Output of a DFT surrogate for real and hypothetical materials (not first-principles results).

When the (103) face of ErOs₂Si₂ (space group I4/mmm, no. 139) is calculated with ML-r2SCAN, the work function is 4.5 eV. We ran ML-r2SCAN+rVV10 with HSE06 band edges on GeO₂ (100) (P4₂/mnm) with a SrTiO₃ (100) (Pm3̄m) overlayer and found that its VBM of SrTiO₃ relative to GeO₂ is 1.0 eV.